Properties predicted by machine learning for real and hypothetical materials (not first-principles results)

With ML-r²SCAN, we obtain for SrBiO2(NO3) (Cm) an electronic permittivity of 3.39. With ML-r²SCAN, we obtain for Ca2ZnY (Fm-3m) an estimated band gap of 0.00 eV. Calculations on zinc beryllium sulfide (Zn2Be11S12) (I-4m2) (300 K) with ML-r²SCAN yield an isotopically pure lattice thermal conductivity of 31.0 W/(m K). With ML-r2SCAN+rVV10, we obtain for RbLi3Ga4Te8 (P422) an estimated band gap of 1.07 eV. With an ML model of a dielectric-dependent hybrid+SOC, we obtain for a La0.5Bi0.5InO3/SrZr0.75Sn0.25O3 heterostructure, pseudomorphic on Sr0.5Ca0.5SnO3(001) (remark: this method failed a lab check) a hole barrier from the first layer into the second of 1.29 eV. Calculations on LiClF4 (C2/c) with ML-r²SCAN yield a hole mass of 9.2 m_e. With ML-r2SCAN+rVV10, we obtain for the (100) surface of Ba2AgBi (Fm-3m) an ionization energy of 2.99 eV. With ML-r²SCAN, we obtain for lanthanum hafnium oxide (La2HfO5) (Pnma) an electronic permittivity of 4.11. With ML-r2SCAN+rVV10, we obtain for a La(111) coating on Ti-terminated Ti5Si3(0001) (remark: this method failed a lab check) a work of separation of 2.48 J/m². With ML-HSEsol, we obtain for RbZnFeTlF6 (P-1) an estimated band gap of 3.46 eV. Calculations on Ni2TeN2O (Pmm2) with ML-r²SCAN yield a shear modulus of 23.9 GPa. Calculations on the neutral oxygen vacancy in thallium protactinium oxide (TlPaO3) (Pm-3m) (μ_O at the O-rich limit) with ML-r²SCAN yield a defect formation energy of 5.77 eV. With ML-HSE06, we obtain for hafnium incorporated on the zinc sublattice in ordered Hg0.25Zn0.75Se (Pmn21) (remark: further charges may be stable) a transition level above valence band (+1/0) of 1.56 eV. With ML-r²SCAN, we obtain for the (100) face of AgSbS3 (P21/c) a surface energy of 0.14 J/m2. With ML-r²SCAN, we obtain for Sc0.55Si0.45O1.25N0.31 glass (remark: a learned potential made the glass) a formation energy of -2.91 eV/atom. With ML-r2SCAN+D3, we obtain for Ge39S32As20Sb9 glass (remark: a learned potential made the glass) an estimated gap without tail states of 1.32 eV. Calculations on tin incorporated on the gallium sublattice in gallium selenide (Ga3Se4) (P2/c) with ML-HSE06 (remark: further charges may be stable) yield a transition level above valence band (+1/0) of 1.23 eV. Calculations on calcium strontium cadmium oxide (Ca2Sr3CdO6) (P63/mcm) with ML-r²SCAN yield a shear modulus of 53 GPa. Calculations on Si0.71875Ge0.21875Sn0.0625/Si on Si(001) with ML-HSE06+SOC (remark: this method failed a lab check) yield a hole barrier from the first layer into the second of 0.47 eV. With ML-r²SCAN, we obtain for MnGa4 intermetallic (I4/mmm) an estimated band gap of 0.00 eV. With ML-r²SCAN, we obtain for the (101) face of KTaSi2O7 (P4bm) a surface energy of 1.29 J/m2. With ML-r2SCAN+rVV10, we obtain for tetragonal PrOBr(001)/cubic Si(100), fit 4 (remark: this method failed a lab check) a work of separation of 0.29 J/m². With ML-r²SCAN, we obtain for the (111) face of beryllium selenide (BeSe) (F-43m) a surface energy of 0.89 J/m2. Calculations on KLiSO4 (P31c) with ML-r²SCAN yield an electronic permittivity by r2SCAN of 2.17. Calculations on V_Se migration in indium tin selenide (InSnSe3) (P-31m) (ion charge: -2, path: the easiest) with ML-HSE06 on a learned potential's paths yield a migration barrier of 1.21 eV. Calculations on an arsenic interstitial in BiAs3Se6 (P21/m) with ML-r2SCAN+rVV10 with HSE06 band edges (remark: further charges may be stable) yield a transition level above valence band (+1/0) of 0.90 eV. Calculations on Pm-3n Nb3Ge(110) on Pca21 ZrO2(110), fit 2 with ML-r2SCAN+rVV10 with HSE06 band edges (remark: this method failed a lab check) yield an electron barrier of 1.24 eV. Calculations on copper gallium oxide (CuGa3O6) (Pmna) with ML-HSE06 yield an estimated band gap of 2.37 eV. Calculations on the In–Sb antisite pair in MnNb35In7NiSb16 (I4/mcm) (charge: 0) with ML-r²SCAN yield an energy to exchange two nearby atoms of 0.28 eV. Calculations on LiTlSi2O6 (C2/c) with ML-HSE06 yield a static permittivity of 8.5. Calculations on amorphous Ga66Mg27Y7 oxynitride with 37% N with ML-r²SCAN (remark: a learned potential made the glass) yield a formation energy of -1.83 eV/atom. With ML-r²SCAN, we obtain for the neutral platinum vacancy in platinum palladium silicide (Pt3PdSi4) (P21/m) (μ_Pt at the Pt-rich limit) a defect formation energy of 2.00 eV.